Machine-learning estimates, not calculations

## InP [F-43m], vanadium migration by the interstitial mechanism, zinc-blende, charge 0
ML-estimated r²SCAN results
migration barrier: 1.02 eV

## tetragonal ZrO$_{2}$ [P4$_{2}$/nmc, no. 137], vacancy-mediated chlorine diffusion on the oxygen sublattice, q=+3
ML-estimated r²SCAN results
migration barrier: 1.33 eV

## SnO [P4/nmm], Zr migration by the interstitial mechanism, tetragonal, charge +2
ML-r²SCAN results
migration barrier: 1.07 eV

## CdTe [F-43m], In migration by the interstitial mechanism, zinc-blende, charge +1
surrogate HSE06 results
migration barrier: 0.89 eV

## ordered zinc-blende In$_{0.5}$Ga$_{0.5}$As [P$\bar{4}$m2, no. 115], Pt$_{i}$ diffusion, q=0
ML-r²SCAN results
migration barrier: 0.63 eV

## wurtzite BeO [P6$_{3}$mc, no. 186], Au$_{i}$ diffusion, q=-1
ML-estimated r²SCAN results
migration barrier: 1.13 eV

## anatase TiO$_{2}$ [I4$_{1}$/amd, no. 141], Re$_{i}$ diffusion, q=+3
ML-r²SCAN results
migration barrier: 1.76 eV

## zircon-type ZrSiO$_{4}$ [I4$_{1}$/amd, no. 141], In$_{i}$ diffusion, q=+1
estimated r²SCAN results
migration barrier: 0.24 eV

## θ-Al$_{2}$O$_{3}$ [C2/m, no. 12], Mo$_{i}$ diffusion, q=+1
ML-predicted HSE06 results
migration barrier: 0.65 eV

## fluorite-type CaF$_{2}$ [Fm$\bar{3}$m, no. 225], Pd$_{i}$ diffusion, q=0
ML-estimated HSE06 results
migration barrier: 1.05 eV

## rhombohedral LiTaO$_{3}$ [R3c, no. 161], S$_{i}$ diffusion, q=0
ML-estimated r²SCAN results
migration barrier: 0.75 eV

## α-quartz GeO$_{2}$ [P3$_{1}$21, no. 152], interstitial vanadium diffusion, q=+1
ML-predicted r²SCAN results
migration barrier: 0.93 eV